| formula | method | interface energy [J/m²] |
|---|---|---|
| PtSi on 6H-SiC(000-1) | ML-r²SCAN | 1.3 |